crystalline NbVN2/a-ZrO2, with 2 O/nm² at the interface was studied in ML-r²SCAN (remark: a learned potential made the glass; this method failed a lab check), where its effective work function of the metal on the dielectric equals 4.26 eV.
Within ML-r²SCAN, crystalline IrTa on amorphous SiO2 (remark: a learned potential made the glass; this method failed a lab check) is found to have an effective work function of the metal on the dielectric of 4.33 eV.
crystalline CuIr/a-HfO2, with 2 O/nm² at the interface was studied in ML-r²SCAN (remark: a learned potential made the glass; this method failed a lab check), where its effective work function of the metal on the dielectric equals 5.24 eV.
Within ML-r²SCAN, crystalline Zn3Ru/a-HfO2, with 4.5 O/nm² at the interface (remark: a learned potential made the glass; this method failed a lab check) is found to have an effective work function of the metal on the dielectric of 4.85 eV.